Within ML-r2SCAN+rVV10 with HSE06 band edges, a ZrN(100) [Fm-3m] contact on LiNbO2(0001) [P6_3/mmc] (remark: this method failed a lab check) is found to have an electron barrier of 1.53 eV.